Q: What does ML-DFT (r2SCAN) give for a Rh<sub>3</sub>Hf/amorphous ZrO<sub>2</sub> stack (remark: a learned potential made the glass; this method failed a lab check)?
A: The effective work function (EWF) is 4.4 eV.